formula; symmetry; theory; adsorption energy of CH3 by r2SCAN [eV]
NiPt3(111); Pm-3m, No. 221; ML-r²SCAN; 0.5